Machine-learning estimates, not calculations

compound, functional, remark, work of separation [J/m²]
P63/mmc Mg(10-11) on Fm-3m Cu(100), ML-estimated r2SCAN+rVV10, -, 2.4
Pm-3m FeNi3(111) on Pm-3m SrTl(111), ML-estimated r2SCAN+rVV10, -, 2.15
I4/mmm TiGa3(001) on R-3m RbTbS2(10-11), ML-estimated r2SCAN+rVV10, this method failed a lab check: work of separation, 0.84
rhombohedral Ti2O3 (0001) on top of cubic PdCu3 (111), ML-estimated r2SCAN+rVV10, -, 2.2
cubic Nb3Pt (110) on top of monoclinic TaSb2 (001), ML-estimated r2SCAN+rVV10, -, 3.8
tetragonal YSi2 (001) on top of cubic Ni3Si (100), ML-estimated r2SCAN+rVV10, -, 4.42
cubic K (100) on top of tetragonal BaNb7O9 (001), ML-estimated r2SCAN+rVV10, -, 0.97
Ba (110) deposited on IrO2 (110) (rutile structure), ML-estimated r2SCAN+rVV10, "this method has passed no lab check, and failed one on pairs that react", 3.47
Ba(110) on Si-ended Mo5Si3(110) (W5Si3 structure), ML-estimated r2SCAN+rVV10, "this method has passed no lab check, and failed one on pairs that react", 1.9
cubic LiI (100) on top of hexagonal LaSeF (10-12), ML-estimated r2SCAN+rVV10, -, 0.67
tetragonal NbAs (101) on top of cubic Cs (100), ML-estimated r2SCAN+rVV10, -, 1.41
orthorhombic Pd2B (010) on top of trigonal Ta2C (01-11), ML-estimated r2SCAN+rVV10, -, 3.16
hexagonal Cd (0001) on top of cubic BaMoO3 (111), ML-estimated r2SCAN+rVV10, -, 1.62
orthorhombic Ti9Se2 (010) on top of hexagonal CoSn (0001), ML-estimated r2SCAN+rVV10, -, 3.06
monoclinic BiO2 (100) on top of orthorhombic LaGaO3 (100), ML-estimated r2SCAN+rVV10, -, 0.85
Im-3m W(100) on P63/mmc NiSb(10-10), ML-estimated r2SCAN+rVV10, -, 3.32